compound  space group  system  functional  remark  result
MnPtSeO6  P-31c  (10-12) surface  ML-BEEF-vdW, on RPBE's structures  -  S adsorption energy (BEEF-vdW) 0.0 eV
Rb3LuAlPO7 (310)  Cm, #8  from the bulk band edges  ML-HSE06  -  valence band maximum below the vacuum level 5.4 eV
amorphous Ge19Sb5Se76  -  -  ML-r2SCAN+D3  a learned potential made the glass  predicted band gap excluding tail states 1.7 eV
Li4HfTe4  I-42m, #121  -  ML-r2SCAN+rVV10  without LO-TO splitting  highest optical phonon frequency at Γ 351 cm^-1